ML-r2SCAN+rVV10 gives TlGaSe₂ (thallium gallium diselenide) (space group #92) a mh* of 0.72 m₀.
ML-r2SCAN+U gives the Sb_Cr–Cr_Sb double antisite in SnCrSbO₆ (space group #163) (charge: 0) a swap energy ΔE_swap for two nearby atoms of 0.86 eV.
ML-r2SCAN+rVV10 gives U₃K₂S₂Cl₄O₁₄ (space group #162) (at 300 K) a kL (no isotope scattering) of 0.78 W/(m K).
ML-r2SCAN predicts that Sb₂TeS₂ (space group #12) has a r2SCAN-calculated ε_inf of 12.9.
ML-r2SCAN predicts that RuMnNbTa (space group #99) has a ħω_p of 4.20 eV.
ML-HSE06 gives the (11-1) surface of C13H12ClNO (space group P-1) (from the bulk band edges) an ionization potential of 6.09 eV.
ML-r2SCAN+U gives NiBSbPtS₈ (space group #65) (remark: without LO-TO splitting) a highest phonon wavenumber at q = 0 (without LO–TO splitting) of 717 1/cm.
ML-r2SCAN+rVV10 with HSE06 band edges gives Fm-3m Au(111) on P63/mmc Ga5Si3Sb(0001) (remark: this method failed a lab check) an n-type Schottky barrier of 0.51 eV.
an ML model of a dielectric-dependent hybrid + SOC gives SrSnO₃/CaZr₀.₅Ti₀.₅O₃, strained to Y₀.₅Bi₀.₅Sc₀.₅Lu₀.₅O₃ (001) (remark: this method failed a lab check) an electron barrier from the first layer into the second layer of 0.79 eV.
ML-r2SCAN gives a-SiO₂/a-HfO₂ (oxide layer: 75% Ca + 25% Ba) (remark: a learned potential made the glass; this method failed a lab check; the HfO2 is largely crystalline) a change in threshold voltage of -1.045 V.
ML-r2SCAN+rVV10 with HSE06 band edges gives the BeO (112̄0) (wurtzite type)/Na (110) interface an n-type Schottky barrier of 3.53 eV.
ML-r2SCAN predicts that Ac3Y6AsP10 (space group P4mm) has an E_f of -1.54 eV/atom.
ML-r2SCAN gives a dilute Au solute in Ti (space group P63/mmc) a solution energy E_sol (elemental solute reference) of -0.86 eV.
ML-r2SCAN predicts that Ag₁₂In₂Zr₅Mg₅ (space group #65) has an E_f of -0.17 eV/atom.
ML-r2SCAN+rVV10 gives a (2 1 0)-oriented surface of FeAs (iron arsenide) (space group #225) a surface energy σ of 0.96 J/m².
ML-HSE06 + SOC predicts that GaSb/Al₀.₉₃₇₅Ga₀.₀₆₂₅As₀.₄₃₇₅Sb₀.₅₆₂₅, strained to InP (001) (remark: this method failed a lab check) has an electron barrier from the first layer into the second layer of -0.02 eV.
ML-HSE06 predicts that CdNa₄P₂ (space group #11) has a predicted VBM–CBM gap of 1.05 eV.
ML-r2SCAN+rVV10 gives Na2InBaGe4 (space group Cc) a modulus of elasticity in shear of 22.9 GPa.
an ML model of the study of adsorption in HSE06+D4 (starting from r2SCAN's structures) gives a (0 1 0)-oriented surface of Hf₁₀Zr₄Sc₅ (space group #12) an energy of adsorption of hydrogen from D4-corrected HSE06 of -1.30 eV.
ML-r2SCAN predicts that the Ga_As–As_Ga double antisite in Ga₃As₁₃ (space group #1) (charge: 0) has a swap energy ΔE_swap for two nearby atoms of 0.75 eV.
ML-r2SCAN+rVV10 gives a (0 0 1)-oriented surface of AlCa₃Sb₃ (space group #64) an ionization potential of 4.01 eV.
ML-r2SCAN+rVV10 gives ML BiOBr on a Pd (100) electrode an unrelaxed work of separation W_sep of 0.80 J/m².
ML-r2SCAN+rVV10 with HSE06 band edges gives the Al₂O₃ (011̄2) (corundum structure)/La (001) interface an n-type Schottky barrier of 3.02 eV.
ML-r2SCAN+U gives NbMo₃Sr₃Si₂O₁₄ (space group #150) an average linear thermal expansion coefficient at room temperature of 5.7 10⁻⁶/K.